Surrogate-model predictions

formula & symmetry & case & functional & remark & result \\
\hline
cubic Sc2O3 & Ia-3 & single W atom replacing Sc directly beside one F atom in place of a host O atom & surrogate HSE06 & - & fixed-charge binding energy for F_O(-1) + W_Sc(-1) → F_O–W_Sc(-2) 1.29 eV \\
zinc-blende ZnS & - & Mo on Zn's site next to O on S's site & surrogate HSE06 & - & energy released by the reaction Mo_Zn(0) + O_S(0) → Mo_Zn–O_S(0) 0.44 eV \\
sinoite (Si2N2O) & - & S on O's site next to a vacancy of O & estimated HSE06 & - & association energy for S_O(0) + v_O(-1) → S_O–v_O(-1) 0.5 eV \\
low quartz (SiO2) & - & empty O lattice site and an interstitial H atom on neighbouring sites & ML-predicted HSE06 & - & binding energy at E_F = mid-gap 0.99 eV \\
AlAs & F-43m & Li migration by the vacancy mechanism, zinc-blende, on Al's site, paired with a vacancy of Al, charge -5 & estimated HSE06 & - & activation energy for migration 1.71 eV \\
3C-SiC & - & Bi occupying one C site next to substitutional Be on the Si site & ML-HSE06 & - & binding energy of the complex formed via Be_Si(-2) + Bi_C(+1) → Be_Si–Bi_C(-1) 2.55 eV \\
polar orthorhombic HfO2 & - & Be_Hf with a neighbouring V_Hf, q = -6 & ML-predicted r2SCAN & - & energy barrier for diffusion (excluding formation) 2.08 eV \\
monoclinic ZrO2 & - & first-neighbour pair formed by the H_i defect and W on the Zr sublattice & ML-HSE06 & - & reaction energy gain for W_Zr(+1) + H_i(+1) → W_Zr–H_i(+2) -0.02 eV \\
MgO & - & Mn_Mg bound to a nearest-neighbour Mg vacancy in charge state -1, rock-salt & ML-HSE06 & - & rate-limiting migration barrier 2.33 eV \\
CaF2 & Fm-3m & Sn_Ca-V_F pair & ML-HSE06 & shallow levels aren't counted & charge transition level (-2/-3) below the conduction band minimum 0.48 eV \\
germanium & - & nearest-neighbour configuration of Zn occupying one Ge site and one Cl atom in an interstitial position & ML-predicted HSE06 & - & binding energy of the -1 complex 1.03 eV \\
Y2O3 & Ia-3 & Y-site Nb with an adjacent Y vacancy with charge -2, bixbyite & ML-estimated r2SCAN & - & migration enthalpy 3.16 eV \\
w-AlN & - & nearest-neighbour configuration of P substituting for N and Se substituting for N & surrogate HSE06 & shallow levels aren't counted & location of ε(+3/+2) above the valence band edge 0.38 eV \\
CuAu-type InGaAs2 & - & I_As substitutional defect as a nearest neighbour of Ti at a site normally held by In, an ordered alloy & ML-predicted HSE06 & shallow levels aren't counted & transition level above valence band (+3/+1) 0.4 eV \\
Si & - & complex formed by vanadium in an interstitial position and a single vacancy & ML-DFT-HSE06 & - & binding energy of the complex (n-type limit, E$_{F}$ = E$_{c}$, energy released on pairing) 2.85 eV \\
ZrSiO4 & I41/amd & Na substituting for Si and an extra O atom between lattice sites side by side & ML-HSE06 & - & binding energy (positive if they attract) (Na_Si(-2) + O_i(0) → Na_Si–O_i(-2)) 1.32 eV \\
hexagonal La2O3 & P-3m1 & C_La substitutional defect and an interstitial Ni atom side by side & ML-estimated HSE06 & shallow levels aren't counted & transition level above valence band (-4/-5) 4.37 eV \\
bulk 2H-WS2 & - & V_W-F_i complex & estimated HSE06 & - & binding energy, neutral complex from neutral partners 0.95 eV \\
wurtzite GaN & - & complex of Sn on the Ga site and Y at a Ga site & surrogate HSE06 & - & neutral-state association energy -0.03 eV \\
θ-Al2O3 & - & S on O moving with a neighbouring V_O, q = -2 & surrogate r2SCAN & - & energy barrier for diffusion (excluding formation) 4.5 eV \\
zinc-blende CdTe & F-43m & Mn on Cd's site next to P on Te's site & ML-estimated HSE06 & shallow levels aren't counted & ε(0/-1) above the valence band maximum 0.6 eV \\
β-Si3N4 & - & In_Si-Si_N complex & ML-predicted HSE06 & - & binding energy with pair and constituents neutral 3.98 eV \\
β-Ga2O3 & C2/m & interstitial Co next to a N interstitial & ML-estimated HSE06 & shallow levels aren't counted & (+2/+1) level measured from the valence band maximum 1.91 eV \\
rhombohedral LaAlO3 & - & Ag_La substitution paired with an extra, interstitial La atom & surrogate HSE06 & - & reaction energy gain for Ag_La(-2) + La_i(+3) → Ag_La–La_i(+1) 2.3 eV \\
rutile SnO2 & P42/mnm & Cl atom occupying an O site beside Be replacing a Sn atom & ML-HSE06 & - & association energy for Be_Sn(-1) + Cl_O(+1) → Be_Sn–Cl_O(0) 2.01 eV \\
h-BN & P63/mmc & substitutional B on the N sublattice paired with a P_B substitution & ML-estimated HSE06 & - & binding energy with pair and constituents neutral 4.17 eV \\
bulk 2H-MoS2 & - & single N atom replacing S and a single Na atom replacing Mo side by side & ML-HSE06 & shallow levels aren't counted & transition level below conduction band (-2/-3) 0.36 eV \\
rutile TiO2 & P42/mnm & interstitial Be atom and a single Cu atom replacing Ti side by side & estimated HSE06 & - & energy lowering upon pairing, Cu_Ti(-1) + Be_i(+2) → Cu_Ti–Be_i(+1) 0.54 eV \\
zinc-blende SiGe & - & single N atom replacing Ge next to one F atom in an interstitial position, an ordered alloy & estimated HSE06 & shallow levels aren't counted & thermodynamic charge transition level (0/-2) from the valence band 1.08 eV \\
HfZrO4 & Pc & W_Zr substitutional defect paired with Li at a site normally held by Zr at nearest-neighbour distance, an ordered alloy & ML-predicted HSE06 & shallow levels aren't counted & -2/-3 ionization level above the VBM 4.11 eV \\
2H-WSe2 & P63/mmc & Li on W's site next to Na on W's site & estimated HSE06 & shallow levels aren't counted & depth of the -1/-2 level below the CBM 0.74 eV \\
GeO2 & P42/mnm & migration of interstitial boron, rutile, charge +3 & estimated r2SCAN & - & diffusion barrier 0.99 eV \\